compound  method  remark  valence band offset of Zn0.0625Cd0.9375Te with respect to Hg0.125Zn0.375Cd0.5Te [eV]
Zn0.0625Cd0.9375Te/Hg0.125Zn0.375Cd0.5Te on CdTe(001)  ML-HSE06 + SOC  this method failed a lab check  -0.14